PbSm2ZrO7 in P63mc / ML-r2SCAN+U, with HSE06's ε∞ / static dielectric constant: 19.5
Li2HgSiO4 in I-42m / ML-r²SCAN / static dielectric constant: 11.1
Ba2GeO4 in P21/m / ML-r2SCAN and r2SCAN+rVV10 / static dielectric constant: 12.8
La6ZnGe2S14 in P3 / ML-r2SCAN and r2SCAN+rVV10 / static dielectric constant: 17.0
Li2ThN2 in P-3m1 / ML-r²SCAN / static dielectric constant: 26.0
MgMn2Al4TeAs8 in P21 / ML-r²SCAN / static dielectric constant: 11.5
Mg2Ta2O7 in C2/m / ML-r2SCAN and HSE06 / static dielectric constant: 12.1
Lu2Si2O7 in P21/c / ML-r²SCAN / static dielectric constant: 9.0
SrLa2CuO5 in Pnma / ML-r2SCAN and HSE06 / static dielectric constant: 23.7
Mg2CuO2F2 in C2/m / ML-r2SCAN and HSE06 / static dielectric constant: 7.5
Ba3PbSiWO9 in P3m1 / ML-HSE06 / static dielectric constant: 25.0
Mg2AlTaO6 in P21/c / ML-r2SCANh / static dielectric constant: 23.6